At the ML-r2SCAN meta-GGA level, LaAgZn11 (space group C2/m) shows a plasma frequency of 5.2 eV.
At the ML-r2SCAN meta-GGA level, AlHfNiRu (space group #47) shows a plasma frequency of 4.5 eV.
At the ML-r2SCAN meta-GGA level, In3PtSr (space group #62) shows a plasma frequency of 3.7 eV.
According to ML-r²SCAN+rVV10, RhRuTe6 (space group P-1) has a plasma frequency of 2.4 eV.
According to ML-r2SCAN meta-GGA, Fe2Nb2Zr3 (space group #12) has a plasma frequency of 3.0 eV.
At the ML-r2SCAN meta-GGA level, ZnZr7 (space group #123) shows a plasma frequency of 3.4 eV.
According to ML-r²SCAN+rVV10, Sr3TaP4 (space group Pnma) has a plasma frequency of 1.5 eV.
At the ML-r2SCAN meta-GGA level, Th2Zr6Ni3As2P6 (space group Pm-3m) shows a plasma frequency of 3.1 eV.
According to ML-r2SCAN meta-GGA, Al10AgBi3Au6 (space group Pnnm) has a plasma frequency of 4.3 eV.
According to ML-r2SCAN meta-GGA, Al4Au7S10 (space group #72) has a plasma frequency of 1.4 eV.
At the ML-r2SCAN meta-GGA level, Mg15In39Ru26 (space group P4/mbm) shows a plasma frequency of 1.9 eV.
According to ML-r2SCAN meta-GGA, Au6BiMn (space group #123) has a plasma frequency of 4.9 eV.